Machine-learning estimates, not calculations

P63/mmc CuS(0001)/I4/mmm NbGa3(101) interface | estimated r2SCAN+rVV10 | work of interfacial separation 1.78 J/m2
P63/mmc SrCuAs(10-10) on Cmc21 BaZnF4(010) | estimated r2SCAN+rVV10 | work of interfacial separation 0.43 J/m2
Fm-3m KF(100)/P63/mmc GaS(0001) interface | estimated r2SCAN+rVV10 | work of interfacial separation 0.2 J/m2
Cmcm NiB(010)/Fm-3m NiO(100) interface | estimated r2SCAN+rVV10 (remark: this method failed a lab check: work of separation) | work of interfacial separation 2.16 J/m2
Fm-3m ThO2(110)/Pnma GeSe(001) interface | estimated r2SCAN+rVV10 | work of interfacial separation 0.85 J/m2
P63/m Nb3Se4(10-10) on Pm-3m LiTl(100) | estimated r2SCAN+rVV10 | work of interfacial separation 1.31 J/m2
R-3m PtCoO2(01-12)/Cmcm LaRh(111) interface | estimated r2SCAN+rVV10 | work of interfacial separation 2.65 J/m2
R-3c InF3(10-14)/I-42m Ag2BaGeS4(100) interface | estimated r2SCAN+rVV10 | work of interfacial separation 0.93 J/m2
Pmmn CrSBr(001)/P42/mmc PtS(110) interface | estimated r2SCAN+rVV10 | work of interfacial separation 0.34 J/m2
Cmcm ScGe2(021)/R32 Ni3Se2(01-12) interface | estimated r2SCAN+rVV10 | work of interfacial separation 1.94 J/m2
P-3m1 Ta2C(0001) on I4/mmm In(001) | estimated r2SCAN+rVV10 | work of interfacial separation 3 J/m2
Fm-3m CoSi2(110)/P-43m Cu3NbS4(110) interface | estimated r2SCAN+rVV10 (remark: this method failed a lab check: work of separation) | work of interfacial separation 1.24 J/m2
P-3m1 Ag2F(01-11)/Pmn21 Cu3PSe4(010) interface | estimated r2SCAN+rVV10 (remark: this method failed a lab check: work of separation) | work of interfacial separation 0.78 J/m2
I-4 Zr3Te(100)/Pm-3m CsPbBr3(100) interface | estimated r2SCAN+rVV10 (remark: this method failed a lab check: work of separation) | work of interfacial separation 1.53 J/m2
Pnnm InS(101) on Fddd Ag2SeO4(001) | estimated r2SCAN+rVV10 | work of interfacial separation 0.97 J/m2
Fm-3m LaMg3(110)/R-3m Bi(01-12) interface | estimated r2SCAN+rVV10 | work of interfacial separation 1.5 J/m2
Pm-3m LaPb3(100)/P-31m PbSb2O6(10-12) interface | estimated r2SCAN+rVV10 (remark: this method failed a lab check: work of separation) | work of interfacial separation 2.2 J/m2
Ni(001)/IrSi(011) stack | estimated r2SCAN+rVV10 (remark: this method has passed no lab check, and failed one on pairs that react) | work of separation (WoS) 3.76 J/m2
Fd-3m YNi2(110)/Pnma Pt3Ge2(100) interface | estimated r2SCAN+rVV10 | work of interfacial separation 3.91 J/m2
P4/mmm TiAl(101)/P21/m ZrS3(001) interface | estimated r2SCAN+rVV10 (remark: this method failed a lab check: work of separation) | work of interfacial separation 1.88 J/m2
P21212 Pd7Se4(010)/R-3m CdCN2(01-12) interface | estimated r2SCAN+rVV10 (remark: this method failed a lab check: work of separation) | work of interfacial separation 0.99 J/m2
P42/mnm TaO2(100)/I4/mmm Sr4As2O(001) interface | estimated r2SCAN+rVV10 (remark: this method failed a lab check: work of separation) | work of interfacial separation 1.1 J/m2
V(110) on Ta2O5(110) (B-type pentoxide structure) | estimated r2SCAN+rVV10 (remark: this method failed a lab check: a work of adhesion's change between two substrates) | work of separation (WoS) 2.49 J/m2
Cu3Au(111)/LiF(110) stack | estimated r2SCAN+rVV10 (remark: this method failed a lab check: a work of adhesion's change between two substrates) | work of separation (WoS) 0.54 J/m2